Estimates, from a fitted model

Columns: ML-estimated coefficient of thermal expansion [10⁻⁶/K]; ML-estimated thermal conductivity [W/(cm K)]
Mo0.99W0.01 | 5.1 1.6
Ti2SnC0.57N0.43 (P63/mmc) | 9.8 0.24
CaMg(GeO3)2 | 9.0 0.054
Cu3 O30 Ta4 Te7 | 7.8 0.025
Al1 Pd5 | 11.9 0.55
AuSi0.8Ge1.53 | 12.8 0.15
scandium iodide | 24.7 0.012
Cr0.3Mo0.7 | 5.7 1.0
SnF6Te10 | 22.1 0.008
GaTeBr | 20.3 0.017
CsSr0.9Zn0.1Br3 | 36.2 0.0051
Gd0.97Ge0.03 | 12.3 0.048
Co0.34Zn0.66O | 9.8 0.070
Au6 O10 Pb1 | 7.3 0.051
CdCl | 39.7 0.013
Se0.3S2.7Br2O14 (Cc) | 32.7 0.018
ZnInAlO4 | 6.6 0.10
F7 Ga1 Hf1 | 11.2 0.034
Ga2 Ta1 (P6/mmm) | 10.2 0.15
N1 Ti3 | 7.9 0.15
strontium phosphide | 16.8 0.018
LiWC2 | 9.4 0.31
Cu1 Li1 Se1 | 21.0 0.020
Ag3Zn9Sb3As4 | 15.7 0.013